Machine-learning estimates, not calculations

Task: estimate the ML-estimated HSE06 result for N on B's site next to P on N's site in h-BN [P63/mmc] (remark: shallow levels aren't counted).
Answer: E_C − ε(+2/+1) 4.91 eV